compound & symmetry & method & shear modulus [GPa] \\
\hline
CaFe(NTe)(CN)$_5$·4H$_2$O & P$\bar{1}$, #2 & ML-r2SCAN+rVV10 & 9.4 \\
rubidium hafnium rhenium oxide (Rb$_2$HfReO$_6$) & Fm$\bar{3}$m, #225 & ML-r2SCAN+rVV10 & 118 \\